crystal; functional; remark; Schottky barrier to the conduction band [eV]
monolayer MoSe2 supported on RuO2(110); ML-r2SCAN+rVV10 with HSE06 band edges; this method failed a lab check; 1.40
monolayer SnSe2 on Ti(10-11); ML-r2SCAN+rVV10 with HSE06 band edges; this method failed a lab check; 0.39